compound & theory & Wad (unrelaxed) [J/m^2] \\
\hline
Pd(100)/PbI2 monolayer junction & ML-r2SCAN+rVV10 & 1.6 \\
monolayer MoSSe (S side down) on Sn(101) & ML-r2SCAN+rVV10 & 0.4 \\
monolayer GaTe on PdTe2 & ML-r2SCAN+rVV10 & 0.3 \\
TiS2/Bi2Se3 monolayer junction & ML-r2SCAN+rVV10 & 0.2 \\
monolayer MoSe2 on Pb(100) & ML-r2SCAN+rVV10 & 0.4 \\
Cu(110)/WSSe monolayer (S side down) junction & ML-r2SCAN+rVV10 & 1.0 \\
NiTe2/SnSe2 monolayer junction & ML-r2SCAN+rVV10 & 0.3 \\
Ca2N/WSSe monolayer (Se side down) junction & ML-r2SCAN+rVV10 & 1.1 \\
HfN(100)/Bi2Se3 monolayer junction & ML-r2SCAN+rVV10 & 2.2 \\
monolayer WSe2 on Ti2CCl2 & ML-r2SCAN+rVV10 & 0.3 \\
Ir(110)/SnO monolayer junction & ML-r2SCAN+rVV10 & 3.0 \\
CoSi2(110)/InSe monolayer junction & ML-r2SCAN+rVV10 & 0.6 \\
Hf(0001)/SnSe2 monolayer junction & ML-r2SCAN+rVV10 & 6.8 \\
IrO2(110)/ZrNCl monolayer junction & ML-r2SCAN+rVV10 & 0.3 \\
TiS2/WS2 monolayer junction & ML-r2SCAN+rVV10 & 0.3 \\
HfTe2/GaS monolayer junction & ML-r2SCAN+rVV10 & 0.2 \\
TiC(100)/PtS2 monolayer junction & ML-r2SCAN+rVV10 & 0.7 \\
HfTe2/ZrNCl monolayer junction & ML-r2SCAN+rVV10 & 0.2 \\
Pd(111)/PbI2 monolayer junction & ML-r2SCAN+rVV10 & 1.1 \\
monolayer TiS3 on TaSe2 & ML-r2SCAN+rVV10 & 0.3 \\
IrO2(110)/SnO monolayer junction & ML-r2SCAN+rVV10 & 2.1 \\
Cu3Au(111)/ZrNCl monolayer junction & ML-r2SCAN+rVV10 & 0.3 \\
monolayer GaTe on TiSe2 & ML-r2SCAN+rVV10 & 0.2 \\
AuIn2(111)/PtSe2 monolayer junction & ML-r2SCAN+rVV10 & 0.6 \\